Predictions of a model fitted to DFT for real and hypothetical materials (not simulated directly):

[ML-DFT (r2SCAN)] Sc3In6Cu3Te8Pd10 in P2/m: formation energy per atom = -0.62 eV per atom
[ML-DFT (r2SCAN)] VC in P31m: average linear thermal expansion coefficient at 300 K = 5.9 ppm/K